Machine-learning estimates for materials that may not exist (not calculations).

Within ML-r²SCAN, amorphous Fe73B21W6 (remark: a learned potential made the glass) is found to have a density of 8.4 g/cm³.
Within ML-r²SCAN, a-MoZr (atomic ratio Mo:Zr = 85:15) (remark: a learned potential made the glass) is found to have a density of 9.3 g/cm³.
melt-quenched amorphous SnAsSe (atomic ratio Sn:As:Se = 10:8:82) was studied in ML-r2SCAN+rVV10 (remark: a learned potential made the glass), where its density equals 4.5 g/cm³.
Within ML-r2SCAN+rVV10, amorphous Al39Si26Ba21Zn14 oxide (remark: a learned potential made the glass) is found to have a density of 3.7 g/cm³.